Throughout this document, values are a machine-learned model's estimates of what the named functional would produce, not calculations or measurements. Some random noise has been added.

The value we adopt for the estimated r2SCAN relaxed film-substrate work of separation of the Pt(111)/spinel-type MgGa2O4(001) stack with 5.1e14 C atoms per square centimetre between the layers (remark: not checked against measurements) is about 0.5 J/m².
What does estimated HSE06 give for the capture energy (drop in energy on adding one neutral interstitial to the neutral cluster) of Cl at an interstitial site trapped by a vacancy whose nearest neighbours include three Mg in Si (Fd-3m)? about 4.1 eV.
Next is a pair of adjacent defects in SiGe (F-43m) comprising Hf substituting for Ge and Ca substituting for Ge, where estimated HSE06 puts the binding energy (cost of moving the two defects far apart, all species neutral) at 1.1 eV.
The table lists the estimated HSE06 defect-pair binding energy for a complex of Br substituting for O and the P_O substitutional defect at nearest-neighbour separation in rutile GeO2 (remark: all defects neutral) as about 2.16 eV.
The estimated HSE06 incremental binding energy (separate cluster and interstitial minus the combined complex, all neutral) for a cluster of three Se substituted next to a vacancy in germanium after capturing the Cr interstitial is 1.54 eV.
For Sn(100) on rock salt-type LiF(001) with C at an areal density of 2.8 nm^-2 where the two meet (remark: not checked against measurements), the interfacial work of separation (both surfaces relaxed, impurity retained by the one that binds it more strongly) expected from estimated r2SCAN is 0.1 J/m2.
The estimated HSE06 prediction for the defect-defect binding energy of an interstitial Co atom as a nearest neighbour of Sc at an interstitial site in Si (Fd-3m) (remark: all defects neutral) is 1.46 eV.
The dopant segregation energy for an extra F atom between lattice sites placed at the Yb-on-Ge(110) interface (remark: an idealized interface), according to estimated r2SCAN, is -3.4 eV.
The value we adopt for the estimated r2SCAN separation energy per unit area (after relaxation, impurity kept on the side that minimizes the energy) of Pt(111) deposited over S at a dose of 9.2e14 cm^-2 on orthorhombic perovskite-type LaInO3(001) (remark: not checked against measurements) is about 0.32 J/m2.
The table lists the estimated r2SCAN interface segregation energy (referenced to the dopant inside the semiconductor, negative if the best interface site attracts it) for one Nb atom in an interstitial position at the Si(111) face beneath a layer of Sr (fcc) (remark: an idealized interface) as -0.6 eV.
The estimated HSE06 binding energy (cost of moving the two defects far apart, all species neutral) for the Co_i defect and La at a site normally held by Ge side by side in germanium is 1.9 eV.
The estimated HSE06 prediction for the defect-pair binding energy of a defect pair in HfSiO4 with substitutional Sb on the Si site next to Ta at an interstitial site (remark: all defects neutral) is 2.5 eV.
The predicted dopant segregation energy (best interface site relative to the semiconductor interior, negative if the interface is preferred) for an interstitial O atom at the interface of Si(001) with an overlayer of amorphous TaYO4 (remark: an idealized interface; a learned potential made the glass), using estimated r2SCAN, is -1.45 eV.
